Estimates from a network trained on simulations for known or invented materials (not simulated directly).

[ML-r²SCAN+rVV10 with HSE06 band edges] SnZrS3 (space group Pnma, No. 62), antimony atom occupying a tin lattice site (SbSn) (remark: further charges may be stable): transition level above valence band (+1/0) = 1.43 eV
[ML-DD-RSH-CAM] GaCuO2 (space group R-3m, No. 166), palladium atom occupying a copper lattice site (PdCu) (remark: further charges may be stable): transition level above valence band (+1/0) = 1.66 eV
[ML-r²SCAN with HSE06 band edges] Ba3(AsO4)2 (space group R-3m), Te on As's site (remark: further charges may be stable): transition level above valence band (+1/0) = 4.06 eV
[ML-HSE] Ac3Ga6H12Ir5 (space group C2/c, No. 15), arsenic atom occupying an actinium lattice site (AsAc) (remark: further charges may be stable): transition level above valence band (+1/0) = 0.42 eV
[ML-r²SCAN with HSE06 band edges] Mo2Sr5N7 (space group P-1, No. 2), tellurium atom occupying a nitrogen lattice site (TeN) (remark: further charges may be stable): transition level above valence band (+1/0) = 1.33 eV
[ML-r²SCAN with HSE06 band edges] SnIn2ZnP4 (space group Pmn21, No. 31), phosphorus-on-zinc antisite (PZn) (remark: further charges may be stable): transition level above valence band (+1/0) = 1.09 eV
[ML-HSE] NbInO4 (space group Cmcm, No. 63), aluminum atom occupying an indium lattice site (AlIn) (remark: further charges may be stable): transition level above valence band (+1/0) = 0.83 eV
[ML-HSE] ZnCdSi2P4 (space group I-4, No. 82), platinum atom occupying a cadmium lattice site (PtCd) (remark: further charges may be stable): transition level above valence band (+1/0) = 0.41 eV
[ML-DD-RSH-CAM] Mg2NaRbP2 (space group P4mm, No. 99), tellurium atom occupying a phosphorus lattice site (TeP) (remark: further charges may be stable): transition level above valence band (+1/0) = 2.56 eV
[ML-HSE] Rb2Ge2Se5 (space group P-43m), interstitial Ge (remark: further charges may be stable): transition level above valence band (+1/0) = 1.34 eV
[ML-r²SCAN with HSE06 band edges] TbSF (space group P4/nmm, No. 129), vanadium atom occupying a terbium lattice site (remark: further charges may be stable; 4f levels left out): transition level above valence band (+1/0) = 0.45 eV
[ML-HSE] W2O3(PO4)2 (space group Pnma), Fe on W's site (remark: further charges may be stable): transition level above valence band (+1/0) = 0.73 eV